# Neural-network predictions for known or invented materials (not first-principles results)

HfNbSi in Fmmm, neutral vacant Hf site, under hafnium-rich conditions by ML-r2SCAN => E_form 3.97 eV
ScPdSn(100) surface in Pnma by ML-r2SCAN => surface formation energy 1.26 J/m2
Ir in Fm-3m, Sc as a dilute alloying solute by ML-r2SCAN => heat of solution with respect to the pure elemental solute -2.41 eV
Fe3Co2NiSb2 in P42/mcm by ML-r2SCAN => compression modulus 144 GPa
AgAuF5(40-1) surface in C2/c by ML-r2SCAN+rVV10 => ionisation energy 8.31 eV
Y2Zn7Al(100) surface in P-4m2 by ML-PBEsol => surface formation energy 1.39 J/m2
film of Si(111) (Fd-3m) on CuAlO2(10-10) (P63/mmc) by ML-r2SCAN+rVV10 (remark: this method failed a lab check) => work of separation per unit area 1.49 J/m2
Hf4Zr3Si6Ni5B2(104) surface in Amm2 by ML-r2SCAN => surface formation energy 2.19 J/m2
amorphous Si61Al39 oxynitride with 61% N by ML-r2SCAN+rVV10 (remark: a learned potential made the glass) => E_form -1.85 eV per atom
Y6CrGa4IrRu6 in C2 by ML-r2SCAN => ω_p 2.19 eV
amorphous aluminum silicon oxynitride (Al0.51Si0.49O1.38N0.243) by ML-r2SCAN+rVV10 (remark: a learned potential made the glass) => Young modulus 126 GPa
Gd4Po3S4 in C2/m by ML-r2SCAN+rVV10 => modulus of rigidity (G) 23.9 GPa
MgIn2S4(100) (Fd-3m)/BaPdS2(110) (Cmcm) heterojunction by ML-r2SCAN+rVV10 with HSE06 band edges => valence band offset ΔE_v (positive if lower in BaPdS2) -1.68 eV
LiLa2PO6 in P21/c, at 300 kelvin by ML-r2SCAN => lattice contribution to thermal conductivity in the isotopically pure limit 3.3 W m-1 K-1
Ge4S3Se in R3m, Ge and S on each other's sites, charge: 0 by ML-r2SCAN+rVV10 => energy cost of swapping two nearby atoms 1.72 eV
1L PtS2 contacted by 1T-TaS2 by ML-r2SCAN+rVV10 with HSE06 band edges (remark: this method failed a lab check) => φ_Bn 0.96 eV